amorphous Ni84Al16 oxide was studied in ML-r²SCAN+rVV10 (remark: a learned potential made the glass), where its tensile modulus equals 112 GPa.

glassy Ge0.51Y0.41Sc0.08Ox was studied in ML-r2SCAN (remark: a learned potential made the glass), where its formation energy per atom (ΔEf) equals -2.87 eV/atom.

Within ML-r²SCAN with HSE06 band edges, iron monostannide on top of gallium nitride (0001) (remark: this method failed a lab check) is found to have an electron barrier height of 0.83 eV.

Within ML-r2SCAN, a neutral vacant O site in ordered Ti0.75Zr0.25O2 [I-42m, #121] (under oxygen-rich conditions) is found to have an E_form of 5.18 eV.